KNbO3/K0.5Na0.5Ta0.25Nb0.75O3 heterojunction, (001) orientation, at the in-plane lattice constant of Ba0.5Pb0.5Zr0.5Sn0.5O3 | an ML model of a dielectric-dependent hybrid + spin-orbit coupling (remark: this method failed a lab check) | hole barrier from the first layer into the second: 0.1 eV